| crystal | symmetry | theory | remark | result |
|---|---|---|---|---|
| non-crystalline Hf0.71Si0.22La0.07O1.63N0.22 | - | ML-r2SCAN+rVV10 | a learned potential made the glass | Young's modulus 129 GPa |
| Ti6PtPb | Pm-3 | ML-DFT-r2SCAN | - | plasma frequency 2.22 eV |